Values estimated by a neural network for possibly hypothetical materials

* In0.3125Al0.6875As0.3125Sb0.6875/In0.4375Ga0.5625As0.9375Sb0.0625 on Al0.875Ga0.125Sb(001): ML-HSE06+SOC predicted first layer's gap 1.25 eV
* Al0.8125Ga0.1875As/In0.25Ga0.75P on GaAs(001): ML-HSE06+SOC predicted first layer's gap 1.97 eV
* In0.3125Ga0.6875As/InP heterojunction, coherently strained to (001)-oriented GaAs: ML-HSE06+SOC predicted first layer's gap 0.87 eV
* InP/In0.125Al0.4375Ga0.4375As heterojunction, coherently strained to (001)-oriented GaAs: ML-HSE06+SOC predicted first layer's gap 1.42 eV
* In0.6875Ga0.3125As0.8125P0.1875/Al0.625In0.375As0.6875Sb0.3125 heterojunction, coherently strained to (001)-oriented InP: ML-HSE06+SOC predicted first layer's gap 0.65 eV
* In0.125Al0.875As0.25Sb0.75/AlSb heterojunction, coherently strained to (001)-oriented GaSb: ML-HSE06+SOC predicted first layer's gap 1.45 eV
* In0.75Ga0.25As/GaAs heterojunction, coherently strained to (001)-oriented InP: ML-HSE06+SOC predicted first layer's gap 0.443 eV
* In0.125Ga0.875As0.9375P0.0625/In0.1875Al0.25Ga0.5625P heterojunction, coherently strained to (001)-oriented InP: ML-HSE06+SOC predicted first layer's gap 0.64 eV
* Si0.59375Ge0.40625/Al0.4375Ga0.5625As0.4375Sb0.5625 heterojunction, coherently strained to (001)-oriented Si0.25Ge0.75: ML-HSE06+SOC predicted first layer's gap 0.88 eV
* Ge0.875Sn0.125/Si0.34375Ge0.5625Sn0.09375 heterojunction, coherently strained to (001)-oriented Si0.625Ge0.375: ML-HSE06+SOC predicted first layer's gap 0.270 eV
* In0.8125Al0.1875As0.6875P0.3125/In0.625Al0.375As heterojunction, coherently strained to (110)-oriented ZnSe: ML-HSE06+SOC predicted first layer's gap 1.01 eV
* In0.125Al0.75Ga0.125As/In0.5625Ga0.4375As on In0.41Al0.59As(001): ML-HSE06+SOC predicted first layer's gap 1.77 eV
* Cd0.3125Mg0.6875Se/In0.9375Al0.0625P heterojunction, coherently strained to (110)-oriented InP: ML-HSE06+SOC predicted first layer's gap 2.67 eV
* Al0.5Ga0.5Sb/In0.25Al0.75As heterojunction, coherently strained to (001)-oriented InAs: ML-HSE06+SOC predicted first layer's gap 1.16 eV
* In0.1875Al0.8125As0.625P0.375/Al0.9375Ga0.0625As heterojunction, coherently strained to (110)-oriented Ge: ML-HSE06+SOC predicted first layer's gap 1.97 eV
* GaSb/Al0.25Ga0.75As0.9375P0.0625 heterojunction, coherently strained to (001)-oriented GaAs0.3125Sb0.6875: ML-HSE06+SOC predicted first layer's gap 0.68 eV
* Al0.6875Ga0.3125Sb/InAs0.9375Sb0.0625 heterojunction, coherently strained to (001)-oriented GaSb: ML-HSE06+SOC predicted first layer's gap 1.33 eV
* Hg0.125Cd0.875S/In0.6875Ga0.3125As0.3125P0.6875 heterojunction, coherently strained to (110)-oriented InP: ML-HSE06+SOC predicted first layer's gap 1.84 eV
* GaP0.25As0.75/In0.125Al0.1875Ga0.6875Sb heterojunction, coherently strained to (110)-oriented Ge: ML-HSE06+SOC predicted first layer's gap 1.42 eV
* In0.25Al0.75N/Al0.125Ga0.875N heterojunction, coherently strained to (0001)-oriented GaN: ML-HSE06+SOC predicted first layer's gap 3.47 eV
* In0.3125Al0.6875Sb/In0.1875Al0.3125Ga0.5As heterojunction, coherently strained to (001)-oriented In0.498Ga0.502As: ML-HSE06+SOC predicted first layer's gap 0.74 eV
* GaAs0.0625P0.9375/In0.3125Al0.6875As0.125P0.875 heterojunction, coherently strained to (001)-oriented AlP: ML-HSE06+SOC predicted first layer's gap 2.17 eV
* Zn0.125Cd0.1875Mg0.6875Te/Zn0.125Cd0.875Se0.25Te0.75 heterojunction, coherently strained to (110)-oriented CdTe: ML-HSE06+SOC predicted first layer's gap 2.28 eV
* AlAs0.875Sb0.125/GaP on Al0.1875Ga0.8125P(001): ML-HSE06+SOC predicted first layer's gap 1.16 eV
* Ge/GaP0.625Sb0.375 heterojunction, coherently strained to (001)-oriented GaAs: ML-HSE06+SOC predicted first layer's gap 0.72 eV
* In0.75Ga0.25As/In0.75Al0.0625Ga0.1875As heterojunction, coherently strained to (001)-oriented InP: ML-HSE06+SOC predicted first layer's gap 0.445 eV
* Al0.625Ga0.375P/In0.0625Al0.9375P heterojunction, coherently strained to (110)-oriented GaP: ML-HSE06+SOC predicted first layer's gap 2.20 eV
* InAs0.1875P0.3125Sb0.5/In0.6875Al0.3125As heterojunction, coherently strained to (001)-oriented In0.05Ga0.95As: ML-HSE06+SOC predicted first layer's gap 0.264 eV
* In0.5Ga0.5As0.9375Sb0.0625/In0.125Al0.6875Ga0.1875P heterojunction, coherently strained to (001)-oriented GaAs: ML-HSE06+SOC predicted first layer's gap 0.63 eV
* In0.9375Al0.0625P/Al0.125Ga0.875As heterojunction, coherently strained to (001)-oriented GaAs: ML-HSE06+SOC predicted first layer's gap 1.56 eV
* In0.3125Ga0.6875As0.0625Sb0.9375/InAs0.5625Sb0.4375 on AlSb(001): ML-HSE06+SOC predicted first layer's gap 0.275 eV
* Ge/Cd0.25Mg0.75S heterojunction, coherently strained to (001)-oriented GaAs0.1875P0.8125: ML-HSE06+SOC predicted first layer's gap 0.74 eV